ML-HSE06 with spin–orbit coupling predicts that the Cd₀.₅Hg₀.₅S/In₀.₁₂₅Al₀.₇₅Ga₀.₁₂₅As₀.₆₂₅Sb₀.₃₇₅ interface on InP(001) (remark: this method failed a lab check) has a ΔE_c (In₀.₁₂₅Al₀.₇₅Ga₀.₁₂₅As₀.₆₂₅Sb₀.₃₇₅ relative to Hg₀.₅Cd₀.₅S) of 1.40 eV.
ML-r2SCAN with HSE06 band edges predicts that V on Zn's site in La2ZnTiO6 (P21/c) (in the growth that favours it most) (remark: further charges may be stable) has a defect formation enthalpy with the Fermi energy at midgap of -1.01 eV.